Neural-network predictions for materials that may not exist (not first-principles results)

With ML-r²SCAN, we obtain for the (110) surface of Rb8Li8Mg7RuO16 (space group Cm) an IP of 1.6 eV.
With ML-r2SCAN+U, we obtain for a tungsten(IV) oxide(110) slab (space group Pbcn, no. 60) an IP of 5.0 eV.
With ML-r²SCAN, we obtain for a CsScP<sub>2</sub>O<sub>6</sub>(0001) slab (space group P312, no. 149) an IP of 4.4 eV.
Calculations on a MgNi<sub>3</sub>S<sub>4</sub>(0001) slab (space group R-3m, no. 166) with ML-r²SCAN yield an IP of 5.2 eV.
With ML-r²SCAN, we obtain for a Cs<sub>2</sub>ZnTe<sub>2</sub>(010) slab (space group Ibam, no. 72) an IP of 3.5 eV.
Calculations on the (010) surface of MgGe2Se3 (space group Imm2) with ML-r2SCAN+rVV10 yield an IP of 5.0 eV.
With ML-r²SCAN, we obtain for a K<sub>2</sub>MgCl<sub>4</sub>(001) slab (space group Pbam, no. 55) an IP of 6.7 eV.
Calculations on the (130) surface of Ca3Zr2O7 (space group Cmc21) with ML-r²SCAN yield an IP of 4.8 eV.
With ML-r2SCAN+D4, we obtain for a CdIn<sub>2</sub>SiP<sub>4</sub>(102) slab (space group I-42m, no. 121) an IP of 5.6 eV.
Calculations on the (100) surface of Ba8As2H5Cl5 (space group C2/m) with ML-r²SCAN yield an IP of 3.7 eV.
With ML-r²SCAN, we obtain for a CoPd<sub>3</sub>Se<sub>4</sub>(001) slab (space group P4<sub>2</sub>/m, no. 84) an IP of 5.4 eV.
Calculations on an Ag<sub>2</sub>PdO<sub>3</sub>(31-42) slab (space group R32, no. 155) with ML-r²SCAN yield an IP of 5.4 eV.
With ML-r²SCAN, we obtain for a SiB<sub>2</sub>Sb<sub>4</sub>O<sub>11</sub>(10-1) slab (space group C2, no. 5) an IP of 6.2 eV.
Calculations on an AgBeAsO<sub>4</sub>(112) slab (space group I-4, no. 82) with ML-r²SCAN yield an IP of 6.8 eV.
With ML-r²SCAN, we obtain for a Be<sub>2</sub>PN<sub>3</sub>(010) slab (space group Cmc2<sub>1</sub>, no. 36) an IP of 6.6 eV.
Calculations on a BeHfSe<sub>3</sub>(101) slab (space group Pnma, no. 62) with ML-r2SCAN+rVV10 yield an IP of 5.8 eV.